Estimates, from a fitted model

It is well established that the ML-estimated lattice parameter c of P5 Pr3 Pt1 (P6_3/mcm, hexagonal) is 10.83 Å.

Moreover, Mg1 O4 Sc1 Y1 [R-3m, rhombohedral] has an ML-estimated lattice constant c of 24.5 Å.